Surrogate-model predictions

When hexagonal Zn(10-10) deposited on tetragonal HfH2(112) is calculated with ML-predicted r2SCAN+rVV10, the work of separation is 2.12 J/m².

When P2/c YTaO4(001) on P21/c TaON(100) is calculated with ML-predicted r2SCAN+rVV10, the work of separation is 2.65 J/m².

We ran ML-predicted r2SCAN+rVV10 on orthorhombic ScGe2(021) deposited on hexagonal AuSn(10-10) and found that its work of separation is 1.32 J/m².

When hexagonal Ho(0001) deposited on hexagonal Ti(10-10) is calculated with ML-predicted r2SCAN+rVV10, the work of separation is 3.24 J/m².

We ran ML-predicted r2SCAN+rVV10 on TaN(10-11) [P-62m] deposited on tetragonal AgTcO4(001) (remark: this method failed a lab check: work of separation) and found that its work of separation is 2.61 J/m².

We ran ML-predicted r2SCAN+rVV10 on cubic Cu3VS4(110) deposited on cubic BaF2(110) and found that its work of separation is 0.63 J/m².

We ran ML-predicted r2SCAN+rVV10 on cubic ThRh3(111) deposited on trigonal Sb2Te(0001) and found that its work of separation is 2.36 J/m².

When I4/mmm La2O2Te(101) on P4/nmm LaOCl(001) is calculated with ML-predicted r2SCAN+rVV10, the work of separation is 0.39 J/m².

We ran ML-predicted r2SCAN+rVV10 on hexagonal Ti(0001) deposited on cubic PdAs2(110) and found that its work of separation is 3.63 J/m².

We ran ML-predicted r2SCAN+rVV10 on cubic Co2MnSi(110) deposited on tetragonal NbP(103) and found that its work of separation is 3.01 J/m².

When cubic Pd(110) deposited on cubic TiN(100) is calculated with ML-predicted r2SCAN+rVV10, the work of separation is 2.58 J/m².

When cubic TbMg(100) deposited on orthorhombic Ca3AsN(100) is calculated with ML-predicted r2SCAN+rVV10 (remark: this method failed a lab check: work of separation), the work of separation is 1.41 J/m².

We ran ML-predicted r2SCAN+rVV10 on tetragonal TiSb2(101) deposited on cubic YSe(100) and found that its work of separation is 1.19 J/m².

We ran ML-predicted r2SCAN+rVV10 on rhombohedral BaGeF6(10-10) deposited on cubic KI(110) and found that its work of separation is 0.39 J/m².

We ran ML-predicted r2SCAN+rVV10 on Ti-terminated PbTiO3(100) covered by Be(0001) (remark: this method failed a lab check: a work of adhesion's change between two substrates) and found that its work of separation is 1.18 J/m².

We ran ML-predicted r2SCAN+rVV10 on tetragonal Nb4O5(100) deposited on cubic ErAs(100) and found that its work of separation is 2.3 J/m².

We ran ML-predicted r2SCAN+rVV10 on hexagonal SrPd5(10-10) deposited on orthorhombic PdGe(011) and found that its work of separation is 3.08 J/m².

We ran ML-predicted r2SCAN+rVV10 on orthorhombic LaInO3(100) deposited on orthorhombic LaScO3(100) and found that its work of separation is 2.79 J/m².

When orthorhombic Co2Si(001) deposited on tetragonal MnO2(110) is calculated with ML-predicted r2SCAN+rVV10 (remark: this method failed a lab check: work of separation), the work of separation is 2.2 J/m².

We ran ML-predicted r2SCAN+rVV10 on SrO(110) covered by Al(001) (remark: this method failed a lab check: a work of adhesion's change between two substrates) and found that its work of separation is 1.6 J/m².

We ran ML-predicted r2SCAN+rVV10 on cubic TiW(100) [bcc (100)] deposited on cubic Nb3Ge(100) and found that its work of separation is 4.22 J/m².

When orthorhombic TiSi(110) deposited on cubic ScS(100) is calculated with ML-predicted r2SCAN+rVV10, the work of separation is 1.28 J/m².

We ran ML-predicted r2SCAN+rVV10 on cubic Co2FeAl(110) deposited on cubic LaRu2(110) and found that its work of separation is 3.64 J/m².

When tetragonal VNi3(112) deposited on tetragonal NbAs(001) is calculated with ML-predicted r2SCAN+rVV10, the work of separation is 4.69 J/m².